Within ML-r2SCAN meta-GGA, the (10-1) surface of Ta5Ge (space group Cm) is found to have a surface energy σ of 2.4 J/m^2.
the NaTa$_{0.5}$Sb$_{0.5}$O$_{3}$/Sr$_{0.5}$Pb$_{0.5}$Hf$_{0.75}$Sn$_{0.25}$O$_{3}$ heterojunction on a (001) LaGaO$_{3}$ substrate was studied in an ML model of a dielectric-dependent hybrid with spin–orbit coupling (remark: this method failed a lab check), where its electron barrier from the first layer into the second layer equals 0.1 eV.